Surrogate-model predictions

Cmcm Pd3Te2(110) on C2/m Y2Si2O7(110) was studied in ML-estimated r2SCAN+rVV10 (remark: this method failed a lab check: work of separation), where its work of separation equals 0.6 J/m2.
Fm-3m SrCl₂ (111) grown on R-3m Ba₃V₂O₈ (0001) was studied in ML-estimated r2SCAN+rVV10, where its work of separation equals 0.24 J/m2.
Within ML-estimated r2SCAN+rVV10, P-3m1 Ta₂C (01-11) grown on P6₃/mmc Ru (10-11) is found to have a work of separation of 5.07 J/m2.
Within ML-estimated r2SCAN+rVV10, Cu (111) deposited on BaWO₄ (001) (remark: this method failed a lab check: a work of adhesion's change between two substrates) is found to have a work of separation of 0.58 J/m2.
I4₁md NbP (001) grown on F-43m InSb (100) was studied in ML-estimated r2SCAN+rVV10 (remark: this method failed a lab check: work of separation), where its work of separation equals 2.96 J/m2.
Within ML-estimated r2SCAN+rVV10, Fm-3m Pd(100) on Im-3m Na(110) is found to have a work of separation of 1.89 J/m2.
P6₃/mcm Y₅Si₃ (0001) grown on P6₃/mmc Ta₂GaC (0001) was studied in ML-estimated r2SCAN+rVV10, where its work of separation equals 3.82 J/m2.
Pm-3m HoHg (110) grown on Fm-3m LiCl (100) was studied in ML-estimated r2SCAN+rVV10 (remark: this method failed a lab check: work of separation), where its work of separation equals 0.56 J/m2.
P2₁/m MoTe₂ (001) grown on P4/mcc NbTe₄ (100) was studied in ML-estimated r2SCAN+rVV10, where its work of separation equals 0.34 J/m2.
Within ML-estimated r2SCAN+rVV10, Pm-3m ErMg (110) grown on P6₃/mmc Ti₂GaN (0001) is found to have a work of separation of 3.15 J/m2.
Pm-3m VTc (110) grown on F-43m InP (110) was studied in ML-estimated r2SCAN+rVV10 (remark: this method failed a lab check: work of separation), where its work of separation equals 2.97 J/m2.
Within ML-estimated r2SCAN+rVV10, Pbcn BiVO₄ (001) grown on Pnma Ca₂GeO₄ (010) is found to have a work of separation of 1.36 J/m2.
Within ML-estimated r2SCAN+rVV10, P63/mmc Er(10-10) on Pm-3n V3Sn(100) is found to have a work of separation of 3.02 J/m2.
Within ML-estimated r2SCAN+rVV10, Be (0001) deposited on ScPO₄ (100) (remark: this method failed a lab check: a work of adhesion's change between two substrates) is found to have a work of separation of 0.5 J/m2.
I-4 Cu2ZnSnS4(001) on Pnma Na2S5(011) was studied in ML-estimated r2SCAN+rVV10, where its work of separation equals 0.49 J/m2.
Within ML-estimated r2SCAN+rVV10, TiAl (101) deposited on Cu₂O (111) (remark: this method failed a lab check: a work of adhesion's change between two substrates) is found to have a work of separation of 3.06 J/m2.